These calculated values have been blurred a little, so none is exact

According to approximate HSE06, a nearest-neighbor N$_{O}$–C$_{O}$ pair in polar orthorhombic hafnium oxide (Pca2$_1$, no. 29) has a binding energy E$_b$ (E$_F$ = E$_v$ + E$_g$/2, energy cost of separating the pair) of 2.39 eV.